# Approximate values from a learned model for materials that may not exist

With ML-HSE06 hybrid DFT, we obtain for InHfNbO6 in P-31c an electronic part of the relative permittivity (ε_el) of 4.48.
With ML-r²SCAN+rVV10, we obtain for monoclinic Na3YAl4Co2Bi2Se14 in No. 7 a hole effective mass of 3.7 m_0.